Machine-learning estimates, not calculations

1. 3C-SiC [F-43m], C on Si's site next to interstitial Na: surrogate HSE06 hybrid DFT binding energy (positive if they attract) (between neutral defects) 0.32 eV
2. theta-aluminum(III) oxide, S atom occupying an O lattice site next to a Mn atom occupying an Al lattice site (S_O–Mn_Al): ML-estimated HSE06 hybrid DFT binding energy (positive if they attract) (Mn_Al(+1) + S_O(+1) → Mn_Al–S_O(+2)) 0.69 eV
3. monoclinic HfO2 [P21/c], La on Hf's site next to P on Hf's site: ML-estimated HSE06 hybrid DFT binding energy (positive if they attract) (between neutral defects) 4.4 eV
4. hafnium zirconate (HfZrO4) [Pc], S atom occupying an O lattice site next to a Ba atom occupying a Zr lattice site (S_O–Ba_Zr), modeled as an ordered alloy: estimated HSE06 hybrid DFT binding energy (positive if they attract) (between neutral defects) 2.7 eV
5. monoclinic zirconium(IV) oxide, Cu interstitial next to a P atom occupying an O lattice site (Cu_i–P_O): surrogate HSE06 hybrid DFT binding energy (positive if they attract) (Fermi level at mid-gap) 1.03 eV
6. zinc monoxide (ZnO), O vacancy defect next to a Ge atom occupying a Zn lattice site (Vac_O–Ge_Zn): estimated HSE06 hybrid DFT binding energy (positive if they attract) (between neutral defects) 0.21 eV
7. diamond cubic Si [Fd-3m], interstitial Co next to interstitial vanadium (V, which isn't a vacancy): ML-predicted HSE06 hybrid DFT binding energy (positive if they attract) (Fermi level at mid-gap) 0.18 eV